Learned estimates of DFT results for known or invented materials

[ML-r2SCAN meta-GGA] thulium palladium phosphide (TmPdP) (space group No. 194): shear-wave speed c_s = 2.3 km/s
[ML-r2SCAN+rVV10] C2H12GaSb2O11P3 (space group No. 9): estimated direct-gap volume deformation potential a_V = 1.3 eV